Surrogate-model predictions

According to ML-HSE06, the complex formed by substitutional vanadium on the silicon site and substitutional vanadium on the silicon site in 4H-SiC has a binding energy (positive if they attract) (vanadium_Si(-1) + vanadium_Si(-1) → vanadium_Si–vanadium_Si(-2)) of -0.22 eV.
According to estimated HSE06, Sb on In's site next to Zn on In's site in bixbyite In2O3 in Ia-3 has a binding energy (positive if they attract) (Sb_In(+2) + Zn_In(-1) → Sb_In–Zn_In(+1)) of 0.92 eV.